Estimates from a network trained on simulations for known or invented materials:

Within ML-r²SCAN+D3, Ge26Sb11Se63 glass (remark: a learned potential made the glass) is found to have an estimated energy gap excluding band tails of 1.68 eV. Ge32As24S44 glass was studied in ML-DFT-HSE06 (remark: a learned potential made the glass), where its estimated energy gap excluding band tails equals 2.13 eV. Within ML-DFT-HSE06, Sb9Te91 glass (remark: a learned potential made the glass) is found to have an estimated energy gap excluding band tails of 1.06 eV. 23.4Al2O3–41.1MgO–18.4Ta2O5–17SiO2 glass (mol%) was studied in ML-DFT-HSE06 (remark: a learned potential made the glass), where its estimated E_g including tail states equals 5.14 eV. amorphous Ta57Sb43 oxynitride with 22% N was studied in ML-DFT-HSE06 (remark: a learned potential made the glass), where its estimated E_g including tail states equals 3.18 eV. Ge27Te13Se56Sb4 glass was studied in ML-r²SCAN+D3 (remark: a learned potential made the glass), where its estimated energy gap excluding band tails equals 1.50 eV. amorphous Mg44Ta31Si18Al7 oxide was studied in ML-DFT-r2SCAN (remark: a learned potential made the glass), where its estimated E_g including tail states equals 4.00 eV. Within ML-r²SCAN+D3, amorphous Si21Ge11S68 (remark: a learned potential made the glass) is found to have an estimated energy gap excluding band tails of 2.69 eV. Ge24Ga27Sb3Te31S15 glass was studied in ML-r²SCAN+D3 (remark: a learned potential made the glass), where its estimated energy gap excluding band tails equals 1.36 eV. Within ML-DFT-HSE06, Si0.73Ta0.27O1.474N0.44 glass (remark: a learned potential made the glass) is found to have an estimated E_g including tail states of 3.49 eV. Within ML-DFT-HSE06, As40S51Se9 glass (remark: a learned potential made the glass) is found to have an estimated energy gap excluding band tails of 2.56 eV. Ge26Sb26Si6Te30S12 glass was studied in ML-DFT-HSE06 (remark: a learned potential made the glass), where its estimated energy gap excluding band tails equals 1.38 eV. amorphous Si53Y40Ta4La3 oxide was studied in ML-DFT-HSE06 (remark: a learned potential made the glass), where its estimated E_g including tail states equals 5.64 eV. Within ML-DFT-HSE06, Si0.58Sc0.42O0.895N0.597 glass (remark: a learned potential made the glass) is found to have an estimated E_g including tail states of 4.11 eV. Ge26Si15As13Se46 glass was studied in ML-DFT-HSE06 (remark: a learned potential made the glass), where its estimated energy gap excluding band tails equals 1.99 eV. Ge25Sb16Se26Te33 glass was studied in ML-r²SCAN+D3 (remark: a learned potential made the glass), where its estimated energy gap excluding band tails equals 1.17 eV. Within ML-DFT-r2SCAN, 42.2Al2O3–30.2Y2O3–27.6SiO2 glass (mol%) (remark: a learned potential made the glass) is found to have an estimated E_g including tail states of 4.39 eV. Within ML-r²SCAN+D3, As22Ga18Te60 glass (remark: a learned potential made the glass) is found to have an estimated energy gap excluding band tails of 1.04 eV. Within ML-DFT-HSE06, Si13Sb16Se42Te29 glass (remark: a learned potential made the glass) is found to have an estimated energy gap excluding band tails of 1.82 eV. Si0.4La0.36Ta0.24O0.99N0.633 glass was studied in ML-DFT-HSE06 (remark: a learned potential made the glass), where its estimated E_g including tail states equals 3.77 eV. Si0.39Mg0.37La0.24O0.919N0.394 glass was studied in ML-DFT-HSE06 (remark: a learned potential made the glass), where its estimated E_g including tail states equals 3.96 eV. Within ML-r²SCAN+D3, Sb18Se60Te22 glass (remark: a learned potential made the glass) is found to have an estimated energy gap excluding band tails of 0.99 eV. La0.42Si0.41Y0.17O1.077N0.419 glass was studied in ML-DFT-r2SCAN (remark: a learned potential made the glass), where its estimated E_g including tail states equals 3.19 eV. Within ML-DFT-HSE06, Sb5Si4Te91 glass (remark: a learned potential made the glass) is found to have an estimated energy gap excluding band tails of 1.14 eV. Within ML-DFT-HSE06, As44Sb10Si8S35Se3 glass (remark: a learned potential made the glass) is found to have an estimated energy gap excluding band tails of 2.13 eV. Ge8Ga5As87 glass was studied in ML-DFT-HSE06 (remark: a learned potential made the glass), where its estimated energy gap excluding band tails equals 1.74 eV. 27.4La2O3–20.7Al2O3–40SiO2–11.9TiO2 glass (mol%) was studied in ML-DFT-HSE06 (remark: a learned potential made the glass), where its estimated E_g including tail states equals 5.09 eV. Ge23Ga4S73 glass was studied in ML-r²SCAN+D3 (remark: a learned potential made the glass), where its estimated energy gap excluding band tails equals 2.29 eV. amorphous Ge10As15Sb75 was studied in ML-DFT-HSE06 (remark: a learned potential made the glass), where its estimated energy gap excluding band tails equals 1.26 eV. Within ML-DFT-HSE06, 60Ga2O3–40Ta2O5 glass (mol%) (remark: a learned potential made the glass) is found to have an estimated E_g including tail states of 4.70 eV. 31.6Al2O3–27.6MgO–21.1SiO2–19.7TiO2 glass (mol%) was studied in ML-DFT-r2SCAN (remark: a learned potential made the glass), where its estimated E_g including tail states equals 3.30 eV. 71SiO2–16.8La2O3–12.3Ta2O5 glass (mol%) was studied in ML-DFT-HSE06 (remark: a learned potential made the glass), where its estimated E_g including tail states equals 5.42 eV.